Estimated by a model fitted to DFT

| Compound | Theory | Remark | Work of separation [J/m²] |
|---|---|---|---|
| PtGe2(010) [Pnnm]/BaSrTi2O6(110) [I4mm] [perovskite (100)] interface | estimated r2SCAN+rVV10 | this method failed a lab check: work of separation | 1.11 |
| P63/mmc C(0001) on Pbcn V2C(111) | estimated r2SCAN+rVV10 | - | 1.46 |
| Fd-3m NdMg2(111) on Fm-3m Tl2PtCl6(111) | estimated r2SCAN+rVV10 | this method failed a lab check: work of separation | 2.22 |
| NbRh3(110) [Pm-3m]/Sr2GeSe4(100) [Ama2] interface | estimated r2SCAN+rVV10 | this method failed a lab check: work of separation | 1.61 |